To the reader: each result here is what a machine-learned model estimates the named functional would give, not a calculation or measurement. Some random noise has been added.

Turning to the Mo3Ge/Si(111) interface with P on the Si sublattice (remark: an idealized interface), the ML-estimated r2SCAN dopant segregation energy amounts to -0.3 eV.
ML-estimated HSE06 | the nearest-neighbour pair of the Cl interstitial and the N_O substitutional defect in rhombohedral LaAlO3 | pair dissociation energy (energy needed to split the neutral pair into isolated neutral defects) | about 1.02 eV
Within the ML-estimated HSE06 approximation, the association energy (energy released on pairing, with all species neutral) for a pair of adjacent defects in Ge (Fd-3m) comprising an extra Pt atom between lattice sites and an interstitial Zr atom takes the value 1.4 eV.
For an interface holding F at a dose of 1.2e15 cm^-2 between Co(0001) and ScPO4(100) (zircon structure) (remark: this method failed a lab check: a work of adhesion's change between two substrates), the separation energy per unit area (after relaxation, impurity kept on the side that minimizes the energy) at the ML-estimated r2SCAN+rVV10 level of theory is about 0.5 J/m2.
Going by ML-estimated r2SCAN+rVV10, the work of separation (relaxed separated slabs minus the joined interface, per unit area, with the impurity on its preferred side) for tetragonal zirconia-type HfO2(101) covered first with 4.5e14 atoms/cm² of Mn and then with Pd(111) (remark: this method failed a lab check: a work of adhesion's change between two substrates) should be 1.56 J/m2.
Within ML-estimated r2SCAN, the relaxed separation energy per unit area for the Bi(0001)/MgB-ended MgB2(10-14) (aluminium diboride structure) junction incorporating a sheet density of 7.8e14 B atoms per cm² (remark: not checked against measurements) comes to 0.1 J/m2.
Method: ML-estimated HSE06; property: association energy (energy released on pairing, with all species neutral); structure: a complex of interstitial Co and substitutional Bi on the As site at nearest-neighbour separation in GaAs (F-43m); value: 0.6 eV.
With the ML-estimated HSE06 functional, the binding energy (neutral pair relative to its separate neutral parts, positive if bound) for rhombohedral LaAlO3 containing one vanadium atom in place of a host La atom and the Al monovacancy as nearest neighbours works out to about 5.5 eV.
When the 1NN complex of N substituting for Ge with In occupying one Ge site in SiGe is treated with ML-estimated HSE06, the defect binding energy (pair and separate parts all uncharged, positive means bound) is about 1.2 eV.
